Machine-learning estimates, not calculations

bcc chromium (100) on top of orthorhombic FeAl₃Si₂ (100) / estimated r2SCAN+rVV10 / work of separation W_sep 3.26 J/m2
Fm-3m KCl(100) on F-43m SiC(110) / estimated r2SCAN+rVV10 / work of separation W_sep 0.65 J/m2
cubic Co₂MnSi (211) on top of tetragonal Mo₃B₂ (100) / estimated r2SCAN+rVV10 / work of separation W_sep 4.06 J/m2
Fm-3m Rh(100) on R-3m RbLuSe2(0001) / estimated r2SCAN+rVV10 (remark: this method failed a lab check: work of separation) / work of separation W_sep 0.51 J/m2
orthorhombic CaAg (001) on top of hexagonal neodymium (0001) / estimated r2SCAN+rVV10 / work of separation W_sep 1.45 J/m2
fcc copper (100) on top of monoclinic cobalt monogermanide (001) / estimated r2SCAN+rVV10 / work of separation W_sep 3.08 J/m2
cubic silver bromide (100) on top of tetragonal barium trisulfide (100) / estimated r2SCAN+rVV10 / work of separation W_sep 0.62 J/m2
orthorhombic calcium hydride (011) on top of matlockite-type calcium hydride bromide (001) / estimated r2SCAN+rVV10 / work of separation W_sep 0.25 J/m2
cubic Laves phase MgCu₂ (100) on top of hexagonal Nb₃Se₄ (112̄0) / estimated r2SCAN+rVV10 / work of separation W_sep 1.16 J/m2
ruthenium aluminide (110) bonded to tungsten trioxide (010) (monoclinic tungsten trioxide type) / estimated r2SCAN+rVV10 (remark: this method failed a lab check: a work of adhesion's change between two substrates) / work of separation W_sep 1.17 J/m2
hexagonal Sc₅Ge₃ (101̄0) on top of tetragonal titanium trialuminide (101) / estimated r2SCAN+rVV10 / work of separation W_sep 2.66 J/m2
high-temperature hexagonal barium aluminate (0001) on top of NaCl-type sodium iodide (100) / estimated r2SCAN+rVV10 / work of separation W_sep 0.7 J/m2
trigonal silica (101̄0) on top of orthorhombic cadmium diphosphide (010) / estimated r2SCAN+rVV10 / work of separation W_sep 1.51 J/m2
Im-3m Mo(110) on P-3m1 Ni2In3(10-10) / estimated r2SCAN+rVV10 / work of separation W_sep 3.39 J/m2
hexagonal ruthenium (101̄0) on top of tetragonal SrNb₄O₆ (001) / estimated r2SCAN+rVV10 / work of separation W_sep 2.54 J/m2
rhombohedral Ti₅Al₂C₃ (0001) on top of monoclinic lanthanum disilicate (001) / estimated r2SCAN+rVV10 (remark: this method failed a lab check: work of separation) / work of separation W_sep 1.92 J/m2
monoclinic niobium diantimonide (101̄) on top of trigonal actinium oxide (0001) / estimated r2SCAN+rVV10 (remark: this method failed a lab check: work of separation) / work of separation W_sep 0.95 J/m2
P4/nmm ZrS(001) on Fd-3m SrPd2(100) / estimated r2SCAN+rVV10 / work of separation W_sep 1.43 J/m2
hexagonal molybdenum monocarbide (112̄0) on top of tetragonal tin (100) / estimated r2SCAN+rVV10 / work of separation W_sep 2.47 J/m2
rhombohedral nickel subsulfide (101̄1) on top of hcp erbium (101̄0) / estimated r2SCAN+rVV10 / work of separation W_sep 3.39 J/m2
cubic LaNi₂ (110) on top of hexagonal zirconium (101̄0) / estimated r2SCAN+rVV10 / work of separation W_sep 3.08 J/m2
cubic lanthanum tristannide (111) on top of cubic yttrium hexaboride (111) / estimated r2SCAN+rVV10 / work of separation W_sep 1.22 J/m2
face-centered cubic thorium (100) on top of cubic zinc gallate (100) / estimated r2SCAN+rVV10 (remark: this method failed a lab check: work of separation) / work of separation W_sep 3.36 J/m2
face-centered cubic aluminum (111) on top of hexagonal NbAu₂ (101̄1) / estimated r2SCAN+rVV10 / work of separation W_sep 2.96 J/m2
tantalum nitride (101̄1) [P6̄2m] on top of tetragonal niobium arsenide (001) / estimated r2SCAN+rVV10 / work of separation W_sep 3.86 J/m2
cubic hafnium dodecaboride (110) on top of hexagonal LaGa₂ (101̄2) / estimated r2SCAN+rVV10 / work of separation W_sep 3.02 J/m2
silica (110) [I4̄2d] on top of trigonal magnesium iodide (0001) / estimated r2SCAN+rVV10 / work of separation W_sep 0.22 J/m2
Pm-3m LaCd(111) on Fm-3m Pd(111) / estimated r2SCAN+rVV10 / work of separation W_sep 3.69 J/m2
orthorhombic zirconium digermanide (021) on top of cubic cadmium sulfide (110) / estimated r2SCAN+rVV10 (remark: this method failed a lab check: work of separation) / work of separation W_sep 0.74 J/m2
B2 NdZn (111) on top of tetragonal cobalt distannide (110) / estimated r2SCAN+rVV10 / work of separation W_sep 2.83 J/m2
orthorhombic Zr₂Se (010) on top of rhombohedral molybdenum diboride (011̄2) / estimated r2SCAN+rVV10 / work of separation W_sep 3.51 J/m2
orthorhombic copper monotelluride (001) on top of tetragonal titanium trialuminide (101) / estimated r2SCAN+rVV10 / work of separation W_sep 1.2 J/m2